These calculated values have been blurred a little, so none is exact

- monoclinic HfO$_2$, nitrogen-on-oxygen substitution adjacent to a tin-on-hafnium substitution: approximate HSE06 (remark: the host may rearrange around N_O–Sn_Hf(+5)) (4+/5+) transition level above the valence band 0.12 eV
- AlN, yttrium-on-aluminum substitution adjacent to a zinc-on-aluminum substitution: approximate HSE06 (1-/0) acceptor level above the valence band 0.88 eV
- ordered Hf$_{0.5}$Zr$_{0.5}$O$_2$ (Pc, #7), strontium-on-hafnium substitution adjacent to a tantalum-on-hafnium substitution, ordered alloy: approximate HSE06 (remark: the host may rearrange around Sr_Hf–Ta_Hf(+1)) (1-/1+) transition level above the valence band 0.96 eV